Estimated by a model fitted to DFT

* P4/mmm CoPt(101) on Pm-3m Na3OCl(100): ML-r2SCAN+rVV10 (remark: this method failed a lab check: work of separation) work of separation 1.02 J/m2
* MgSe₂(100) on an aluminum antimonide (100) substrate: ML-r2SCAN+rVV10 work of separation 1.5 J/m2
* LaMg₂(110) on a cubic germanium telluride (100) substrate: ML-r2SCAN+rVV10 (remark: this method failed a lab check: work of separation) work of separation 2.19 J/m2
* HoHg(110) on a bismuth germanate (110) substrate: ML-r2SCAN+rVV10 (remark: this method failed a lab check: work of separation) work of separation 2.88 J/m2